A fitted model's guesses for real and hypothetical materials (not calculations).

Calculations on amorphous Si52Ta48 oxynitride with 31% N with ML-r2SCAN (remark: a learned potential made the glass) yield a formation energy of -2.24 eV/atom.
Calculations on TaNi3/BeTe(001) with ML-r2SCAN with HSE06 band edges (remark: this method failed a lab check) yield an n-SBH of 2.10 eV.
Calculations on BaSrRhGe2Si (R-3) with ML-r2SCAN yield an estimated band gap E_g of 0.00 eV.
Calculations on Al4C2SeS (P3m1) with ML-r2SCAN yield an electronic part of the relative permittivity (ε_el) of 5.94.
Calculations on Ga and Ta on each other's sites in Ta10Ga6C (P-31m) (charge: 0) with ML-r2SCAN yield an energy cost of swapping two nearby atoms of 2.89 eV.
With an ML model of a dielectric-dependent hybrid with spin–orbit coupling, we obtain for the β-Al0.5In0.25Ga1.25O3/β-In0.5Al1.5O3 heterojunction grown on β-Al0.25Ga1.75O3(010) (remark: this method failed a lab check) a CBO (second layer − the first layer) of 0.57 eV.
With ML-r2SCAN+rVV10 and HSE06, we obtain for SnSb6O8(SO4)2 (P-1) an electronic part of the relative permittivity (ε_el) of 3.97.
Calculations on Zr12Al6Ni12Bi6As (I4/mcm) with ML-r2SCAN yield a heat of formation of -0.64 eV/atom.
With ML-r2SCAN+rVV10, we obtain for HfS2(0001)/Lu2Si2O7(010), lattice match 2 (remark: this method failed a lab check) a work of separation W_sep of 0.44 J/m².
With ML-r2SCAN+rVV10, we obtain for a-C-H-B (20 at.% H and 4 at.% B, balance C, density 2.367 g/cm³) (remark: a learned potential made the glass) a formation energy of 0.40 eV/atom.
With ML-r2SCAN, we obtain for ZnAl3 (P4_2/mnm) an estimated band gap E_g of 0.00 eV.
Calculations on CuGa4O7 (Pnma) with ML-r2SCAN yield a Tr(κ_L)/3 of the isotopically pure material at 300 K (BTE, r2SCAN functional) of 8.0 W/m·K.
Calculations on C3H8O6P2Zn (P2_1/c) with ML-r2SCAN+rVV10 yield a m_h* of 6.7 m₀.
Calculations on a-Ge0.04Te0.59Se0.37 with ML-r2SCAN+rVV10 (remark: a learned potential made the glass) yield a density ρ of 5.24 g cm⁻³.
With ML-r2SCAN+rVV10, we obtain for Cmc21 HfGeTe4(010) on Pm-3n Mo3Ge(110) (remark: this method failed a lab check) a work of separation W_sep of 2.39 J/m².
With ML-HSE06 with spin–orbit coupling, we obtain for the Ga0.8125Al0.1875N/GaSb heterojunction grown on AlN(0001) (remark: this method failed a lab check) a CBO (second layer − the first layer) of -0.36 eV.
With ML-r2SCAN+rVV10, we obtain for LaInSe3 (Cmcm) (remark: without LO-TO splitting) a highest phonon wavenumber at q = 0 (without LO–TO splitting) of 221 cm^-1.
With ML-r2SCAN+rVV10, we obtain for C4H11NO2S (Pmn2_1) a heat of formation of -0.37 eV/atom.
With ML-r2SCAN, we obtain for NaCeGa4S8 (Cm) (remark: without LO-TO splitting) a highest phonon wavenumber at q = 0 (without LO–TO splitting) of 414 cm^-1.
Calculations on CaMg7Zn16As16 (C2/m) with ML-r2SCANh yield a heat of formation of -0.48 eV/atom.
Calculations on BaCu2S2(001) on top of NbBO4(110), lattice match 2 with ML-r2SCAN+rVV10 with HSE06 band edges yield a VBO (film − the substrate) of 3.41 eV.
Calculations on La2GeF2 (I4/mmm) with ML-HSE06 yield an estimated band gap E_g of 0.13 eV.
With ML-r2SCAN+rVV10 with HSE06 band edges, we obtain for monolayer Bi2Se3 in contact with Nb2CS2 (remark: this method failed a lab check) an n-SBH of 0.17 eV.
Calculations on a-AlHfSiOxNy (Al:Hf:Si = 49:26:25, O:N = 72:28) with ML-r2SCAN (remark: a learned potential made the glass) yield a low-frequency dielectric constant of 11.2.